formula & space group & case & functional & remark & result \\
\hline
perovskite BaHfS$_3$ & - & point defect Al$_{Hf}$, at the allowed chemical potentials that minimize its formation energy & ML-r2SCAN with HSE06 band edges & further charges may be stable & formation energy with Fermi level in mid gap 0.94 eV \\
LiCu2Cd4Ga3Se10 & C2 & Co on Cd's site & an ML model of the study of a defect (r2SCAN, against HSE06's band edges) & further charges may be stable & defect's formation energy in mid-gap, under the growth that favours it 0.09 eV \\
Hf$_2$RuPdBi$_2$ & I$\bar{4}$2d & point defect Rh$_{Bi}$, at the allowed chemical potentials that minimize its formation energy & ML-r2SCAN with HSE06 band edges & further charges may be stable & formation energy with Fermi level in mid gap 3.79 eV \\
ordered Mg$_{0.4}$Cd$_{0.6}$Te$_{0.2}$S$_{0.8}$ & I$\bar{4}$m2 & point defect N$_{Te}$, at the allowed chemical potentials that minimize its formation energy & ML-r2SCAN+rVV10 with HSE06 band edges & further charges may be stable & formation energy with Fermi level in mid gap 2.13 eV \\
GeTe & R3m & point defect Sb$_{Te}$, at the allowed chemical potentials that minimize its formation energy & ML-r2SCAN+rVV10 with HSE06 band edges & further charges may be stable & formation energy with Fermi level in mid gap 0.18 eV \\
SrNdInO4 & Pca21 & Al on In's site, in the growth that favours it most & ML-r2SCAN with HSE06 band edges & further charges may be stable & formation energy with Fermi level in mid gap 0.68 eV \\
Be₂GeSiP₄ & I4̄, #82 & substitutional samarium impurity at the germanium site, growth conditions most conducive to defect formation & ML-r2SCAN with HSE06 band edges & further charges may be stable & formation energy with Fermi level in mid gap 3.37 eV \\
CrSi$_2$ & P6$_2$22 & point defect Al$_{Si}$, at the allowed chemical potentials that minimize its formation energy & ML-r2SCAN with HSE06 band edges & further charges may be stable & formation energy with Fermi level in mid gap -0.27 eV \\
ordered Ge$_{0.125}$Si$_{0.875}$ & P$\bar{4}$3m & point defect H$_{i}$ & an ML model of the study of a defect (r2SCAN, against HSE06's band edges) & further charges may be stable & defect's formation energy in mid-gap, under the growth that favours it 2.05 eV \\
ordered CdTe$_{0.5}$Se$_{0.5}$ & P$\bar{4}$m2 & point defect In$_{Cd}$, at the allowed chemical potentials that minimize its formation energy & ML-r2SCAN+rVV10 with HSE06 band edges & further charges may be stable & formation energy with Fermi level in mid gap -0.27 eV \\
SnS$_2$ & R$\bar{3}$m & point defect Se$_{S}$, at the allowed chemical potentials that minimize its formation energy & ML-r2SCAN+rVV10 with HSE06 band edges & further charges may be stable & formation energy with Fermi level in mid gap 0.21 eV \\
ordered Hg$_{0.25}$Mg$_{0.75}$O & I$\bar{4}$2m & point defect F$_{O}$, at the allowed chemical potentials that minimize its formation energy & ML-r2SCAN+rVV10 with HSE06 band edges & further charges may be stable & formation energy with Fermi level in mid gap 0.21 eV \\
Mg$_3$BN$_3$ & P4/mmm & point defect Si$_{B}$ & an ML model of the study of a defect (r2SCAN, against HSE06's band edges) & further charges may be stable & defect's formation energy in mid-gap, under the growth that favours it 2.97 eV \\
ZnGa$_2$S$_4$ & P$\bar{3}$m1 & point defect Ga$_{i}$, at the allowed chemical potentials that minimize its formation energy & ML-r2SCAN+rVV10 with HSE06 band edges & further charges may be stable & formation energy with Fermi level in mid gap 1.08 eV \\
CaAlSiO4F & C2/c & O on F's site, in the growth that favours it most & ML-r2SCAN with HSE06 band edges & further charges may be stable & formation energy with Fermi level in mid gap -0.16 eV \\
TiSnO$_4$ & I4$_1$md & point defect C$_{Sn}$, at the allowed chemical potentials that minimize its formation energy & ML-r2SCAN with HSE06 band edges & further charges may be stable & formation energy with Fermi level in mid gap 1.92 eV \\
BiIn$_2$Se$_4$ & P4/nnc & point defect Br$_{Se}$, at the allowed chemical potentials that minimize its formation energy & ML-r2SCAN+rVV10 with HSE06 band edges & further charges may be stable & formation energy with Fermi level in mid gap 0.48 eV \\
Y$_2$Cr$_4$O$_{15}$ & P2$_1$/c & point defect Cr$_{Y}$, at the allowed chemical potentials that minimize its formation energy & ML-r2SCAN with HSE06 band edges & further charges may be stable & formation energy with Fermi level in mid gap 1.55 eV \\
HfO$_2$ & P2$_1$/c & point defect N$_{O}$ & an ML model of the study of a defect (r2SCAN, against HSE06's band edges) & further charges may be stable & defect's formation energy in mid-gap, under the growth that favours it 1.31 eV \\
Al$_2$Se$_3$ & Fddd & point defect Ga$_{Al}$, at the allowed chemical potentials that minimize its formation energy & ML-r2SCAN with HSE06 band edges & further charges may be stable & formation energy with Fermi level in mid gap 0.28 eV \\
LaZnAsO & P4/nmm & point defect F$_{O}$, at the allowed chemical potentials that minimize its formation energy & ML-r2SCAN with HSE06 band edges & further charges may be stable & formation energy with Fermi level in mid gap -0.27 eV \\
Cu$_2$Au$_2$TiS$_4$ & P4$_2$/mcm & point defect V$_{Ti}$, at the allowed chemical potentials that minimize its formation energy & ML-r2SCAN with HSE06 band edges & further charges may be stable & formation energy with Fermi level in mid gap 1.56 eV \\
CaSn$_3$O$_4$ & P$\bar{6}$2c & point defect B$_{i}$ & an ML model of the study of a defect (r2SCAN, against HSE06's band edges) & further charges may be stable & defect's formation energy in mid-gap, under the growth that favours it 3.80 eV \\
SrHfS3 & Pnma & Fe on S's site & an ML model of the study of a defect (r2SCAN+rVV10, against HSE06's band edges) & further charges may be stable & defect's formation energy in mid-gap, under the growth that favours it 1.57 eV \\